Output of a DFT surrogate for real and hypothetical materials

According to ML-HSE06, a (0001) slab of rhombohedral Nb2W2O11 [R-3m, No. 166] (from the bulk band edges) has an ionization energy of 9.77 eV. According to ML-r2SCAN+rVV10, a (010) slab of beta-sodium acid sulfate (from the bulk band edges) has an ionization energy of 7.89 eV.